formula & symmetry & system & theory & remark & result \\
\hline
(100)-oriented MnH₄P₂O₆ surface & C2/c, monoclinic & - & ML-r2SCAN+U+rVV10 & - & specific surface energy 0.21 J/m2 \\
Mn₄As₆S₃ & R3m, rhombohedral & - & ML-optB86b-vdW & - & E_form -0.27 eV atom⁻¹ \\
(4-3-11)-oriented NiGa₂HfO₆ surface & R3, rhombohedral & - & ML-r2SCAN+U & - & specific surface energy 1.52 J/m2 \\
magnesium germanium nitride (010) deposited on beryllium telluride (110) & - & - & ML-r2SCAN+rVV10 with HSE06 band edges & - & valence-band offset (MgGeN₂ minus BeTe) -1.88 eV \\
Si₀.₆₂Al₀.₃₈O₁.₀₆N₀.₅ glass & - & - & ML-r2SCAN with HSE06's shift & a learned potential made the glass; this method failed a lab check & predicted optical band gap (Tauc) 5.48 eV \\
ScTiBe₃Si₂N₇ & P2₁, monoclinic & - & ML-r²SCAN & - & static dielectric constant 12.7 \\
(010)-oriented Sr₂GeAs₂ surface & P2₁/c, monoclinic & from the bulk band edges & ML-r2SCAN+rVV10 & - & ionisation energy 3.34 eV \\
PrNiSn2 & Cmcm & - & ML-r²SCAN & - & Drude plasma energy ħΩ_p 4.03 eV \\
amorphous La69Al31 oxide & - & - & ML-r2SCAN with HSE06's shift & a learned potential made the glass; this method failed a lab check & predicted optical band gap (Tauc) 5.29 eV \\
double-layer Ta₃SiTe₆ & - & - & ML-r2SCAN+rVV10 & this method failed a lab check & ideal work of separation 0.362 J/m2 \\
Re₃Pb in contact with amorphous silica & - & - & ML-r²SCAN & a learned potential made the glass; this method failed a lab check & Φm,eff 4.23 eV \\
W & Im-3m & dilute V solute & ML-r²SCAN & - & impurity solution energy relative to its pure element -0.37 eV \\
interface of AlAs₁₋ₓPₓ (x = 0.3125) with AlAs₁₋ₓSbₓ (x = 0.5625), coherently strained to (001)-oriented GaAs & - & - & ML-HSE06 + SOC & this method failed a lab check & valence-band offset (AlAs₀.₆₈₇₅P₀.₃₁₂₅ minus AlAs₀.₄₃₇₅Sb₀.₅₆₂₅) -1.02 eV \\
Zn₃SeS₂ & Cmc2₁, orthorhombic & - & ML-r2SCAN+rVV10 & - & effective mass of electrons 0.178 m0 \\
HfO₂–P₂O₅ glass (96.9 mol% HfO₂, 3.1 mol% P₂O₅) & - & - & ML-r2SCAN+rVV10 & a learned potential made the glass & per-atom formation energy -3.66 eV atom⁻¹ \\
Os₃Sr in contact with amorphous zirconia, with 4.5 interfacial O atoms per nm² & - & - & ML-r²SCAN & a learned potential made the glass & unrelaxed interfacial separation energy per unit area 2.64 J/m2 \\